Estimates for ideal, clean interfaces

With ML-estimated r2SCAN+rVV10, we obtain for the Ta5Si3 (110) (I4/mcm)/Rh (100) (Fm-3m) interface a work of interfacial separation of 5.67 J/m2.
Calculations on the NiAs (10-11) (P6_3/mmc)/NiAl (111) (Pm-3m) interface with ML-estimated r2SCAN+rVV10 yield a work of interfacial separation of 3.1 J/m2.
Calculations on the FeF2 (101) (P4_2/mnm)/Ag2SO4 (111) (Fddd) interface with ML-estimated r2SCAN+rVV10 yield a work of interfacial separation of 0.57 J/m2.
Calculations on the Co2FeAl (111) (Fm-3m)/Pd3Te2 (110) (Cmcm) interface with ML-estimated r2SCAN+rVV10 yield a work of interfacial separation of 3.03 J/m2.
Calculations on I4/mmm Ba2ZrS4(001) on Fm-3m SrF2(111) with ML-estimated r2SCAN+rVV10 yield a work of interfacial separation of 0.43 J/m2.
Calculations on the Cu2ZnGeS4 (001) (I-42m)/CdO (100) (Fm-3m) interface with ML-estimated r2SCAN+rVV10 yield a work of interfacial separation of 0.77 J/m2.
Calculations on Fm-3m HfO2(111) on P-3m1 Nd2O2Se(0001) with ML-estimated r2SCAN+rVV10 yield a work of interfacial separation of 1.27 J/m2.
With ML-estimated r2SCAN+rVV10, we obtain for Fm-3m TiC(100) on Fddd RuGa2(001) (remark: this method failed a lab check: work of separation) a work of interfacial separation of 2.38 J/m2.
Calculations on Pm-3n Nb3Sn(111) on Fm-3m PbF2(111) with ML-estimated r2SCAN+rVV10 (remark: this method failed a lab check: work of separation) yield a work of interfacial separation of 1.62 J/m2.
Calculations on the LaNbO4 (22-1) (C2/c)/BaS3 (100) (P-42_1m) interface with ML-estimated r2SCAN+rVV10 yield a work of interfacial separation of 0.77 J/m2.
Calculations on the CdSe (111)A (F-43m)/Na3P (10-10) (P6_3/mmc) interface with ML-estimated r2SCAN+rVV10 yield a work of interfacial separation of 0.76 J/m2.
With ML-estimated r2SCAN+rVV10, we obtain for the B (10-11) (R-3m)/Mg4Nb2O9 (0001) (P-3c1) interface a work of interfacial separation of 2.53 J/m2.
With ML-estimated r2SCAN+rVV10, we obtain for the CuPd (110)–Pd2Si (10−11) (Fe2P type) interface (remark: this method has passed no lab check, and failed one on pairs that react) a work of separation (WoS) of 3.1 J/m2.
Calculations on the Ru5Si3 (010) (Pbam)/Bi2In4S9 (100) (P2_1/m) interface with ML-estimated r2SCAN+rVV10 (remark: this method failed a lab check: work of separation) yield a work of interfacial separation of 1.44 J/m2.
Calculations on the Ti2InN (0001) (P6_3/mmc)/Rb2PtS2 (011) (Immm) interface with ML-estimated r2SCAN+rVV10 (remark: this method failed a lab check: work of separation) yield a work of interfacial separation of 1.97 J/m2.
With ML-estimated r2SCAN+rVV10, we obtain for R-3m CsICl2(01-12) on P42/mnm NiF2(101) a work of interfacial separation of 0.31 J/m2.